- tetragonal RaVPbW<sub>3</sub> (No. 123): ML-DFT (r2SCAN) bulk resistivity at room temperature 48 μΩ·cm
- Ca5P3 (Pnma): ML-DFT (r2SCAN) bulk elastic modulus 48.6 GPa